# Values estimated by a neural network for known or invented materials

* C (carbon) [No. 194], O in dilute solid solution: ML-r2SCAN+rVV10 heat of solution from its element 3.60 eV
* YLuO3/Ba0.5Sr0.5TiO3 heterojunction, (001) orientation, at the in-plane lattice constant of CaZr0.5Ge0.5O3: an ML model of a dielectric-dependent hybrid with spin–orbit coupling (remark: this method failed a lab check) electron barrier from the first layer into the second -3.24 eV
* Fe1 Ti2 W13 [No. 166]: ML-r2SCAN+rVV10 shear modulus 127 GPa
* P3 V5 Zr1 [No. 127]: ML-DFT (r2SCAN) energy of formation -0.93 eV/atom
* a-Ni–Si–O–H (34 at.% Ni, 27 at.% Si, 9 at.% O and 30 at.% H, mass density 2.338 g cm⁻³): ML-DFT (r2SCAN) (remark: a learned potential made the glass) static dielectric constant 13.9
* a-Si-Mg-O-N (cation ratio Si:Mg = 93:7, N/(N+O) = 0.2): ML-r2SCAN+rVV10 (remark: a learned potential made the glass) formation energy -2.50 eV/atom
* a-Si-Ta-Sr-O-N (cation ratio Si:Ta:Sr = 70:23:7, N/(N+O) = 0.25): ML-hybrid DFT (HSE06) (remark: a learned potential made the glass) predicted gap with tail states 3.60 eV
* copper gallium oxide (01-12) deposited on cadmium telluride (110): ML-r2SCAN+rVV10 with HSE06 band edges valence offset (film less substrate) -0.52 eV
* F1 O3 Ta1 Zn1 [No. 2], interstitial H (H(i)), optimal growth conditions for forming the defect: ML-r2SCAN with HSE06 band edges (remark: further charges may be stable) formation energy with Fermi level in mid gap 0.43 eV
* Co2 Pt1 Zn1 [No. 123]: ML-DFT (r2SCAN) shear modulus 75 GPa
* PbHf0.25Ge0.75O3/strontium stannate heterojunction, (001) orientation, at the in-plane lattice constant of Ca0.5Pb0.5Zr0.5Ge0.5O3: an ML model of a dielectric-dependent hybrid with spin–orbit coupling (remark: this method failed a lab check) electron barrier from the first layer into the second 0.03 eV
* a-Al-Y-Sc-O-N (cation ratio Al:Y:Sc = 77:16:7, N/(N+O) = 0.5): ML-r2SCAN+rVV10 (remark: a learned potential made the glass) Young's modulus 167 GPa
* Ir1 N3 O6 [No. 148]: ML-DFT (r2SCAN) bulk modulus 31.0 GPa
* Ba1 Hg1 Na1 Sb1 [No. 216]: ML-DFT (r2SCAN) bulk modulus 28.5 GPa
* Cd1 Cs1 Li1 Te2 [No. 119]: ML-r2SCAN+rVV10 mean electron mass 0.217 m_e
* K(110) on B-ended VB2(0001) (aluminium diboride structure): ML-r2SCAN+rVV10 (remark: this method failed a lab check) work of separation 1.77 J/m²